Estimates, from a fitted model

The reference value for the ML-estimated elastic constant C12 of CsRbHgI2Cl2 is 9 GPa.

Zn0.3Cu1.7 (Pm-3m), ML-estimated C12: 97 GPa (RT)